- trigonal silver metaborate [No. 164]: ML-r²SCAN optical dielectric constant calculated with r2SCAN 3.6
- SrVO3 [P63/mmc]: ML-HSE electronic dielectric constant 5.3
- monoclinic SrHfP2O8 [No. 15]: ML-r²SCAN electronic dielectric constant 2.9
- hexagonal Si3Ag6B2Te3O20 [No. 173]: ML-r²SCAN electronic dielectric constant 3.9
- triclinic PtTiTa2Zr3O15 [No. 2]: ML-r²SCAN electronic dielectric constant 5.8
- rhombohedral Mo2AgNa3O8 [No. 166]: ML-r²SCAN electronic dielectric constant 3.3
- MgMoO4 [I41/a]: ML-r2SCANh electronic dielectric constant 3.9
- tetragonal SnLa6Ca2Ba3O16 [No. 75]: ML-HSE electronic dielectric constant 3.8
- rhombohedral TiYGdBaO6 [No. 160]: ML-r²SCAN optical dielectric constant calculated with r2SCAN 4.6
- monoclinic Zr4Ag2O9 [No. 12]: ML-r²SCAN electronic dielectric constant 4.4
- NaCdB3O6 [Pna21]: ML-r²SCAN electronic dielectric constant 2.7
- tetragonal hafnium germanate [No. 141]: ML-r²SCAN optical dielectric constant calculated with r2SCAN 3.9
- orthorhombic Al2InLaO6 [No. 33]: ML-r²SCAN optical dielectric constant calculated with r2SCAN 3.8
- orthorhombic HgPrRbSe3 [No. 63]: ML-r2SCAN and r2SCAN+rVV10 electronic dielectric constant 5.8
- Rb3Mg2Co2Mo2O12 [P2]: ML-HSE electronic dielectric constant 3.6
- GaSc3P4 [P-43m]: ML-HSE electronic dielectric constant 8
- orthorhombic V3Zr8Li4P9O48 [No. 62]: ML-r²SCAN electronic dielectric constant 3.2
- Ca2Co2B2P4O16(OH)2·4H2O [P-1]: ML-HSE electronic dielectric constant 2.6
- monoclinic C13H6HgN4OS2 [No. 15]: ML-PBE0 electronic dielectric constant 3.2
- cubic MgLiP [No. 216]: ML-HSE electronic dielectric constant 6.3
- monoclinic MoSc2O6 [No. 15]: ML-HSE electronic dielectric constant 4.6
- orthorhombic CdSrGeSe4 [No. 40]: ML-r2SCAN and r2SCAN+rVV10 electronic dielectric constant 6.1
- ZnBi2Al2O7 [R32]: ML-r²SCAN electronic dielectric constant 3.7
- orthorhombic Pa3UGd2Rb4O14 [No. 44]: ML-HSE electronic dielectric constant 3.9
- monoclinic AgSbSeO2F6 [No. 14]: ML-r²SCAN electronic dielectric constant 2.5
- Li4Ti3SnO11 [P1]: ML-r²SCAN electronic dielectric constant 4.6
- CaSrHfSnO6 [F-43m]: ML-HSE electronic dielectric constant 3.7
- Ge3SeS2 [P21/m]: ML-r²SCAN optical dielectric constant calculated with r2SCAN 13
- CrCd3Ga6Te12AsS [P-1]: ML-HSE electronic dielectric constant 9
- V2S5 [C2/c]: ML-r²SCAN electronic dielectric constant 17
- orthorhombic GaMgKF6 [No. 74]: ML-HSE electronic dielectric constant 1.9
- trigonal Ag3Ta4LaO13 [No. 164]: ML-r²SCAN optical dielectric constant calculated with r2SCAN 5.6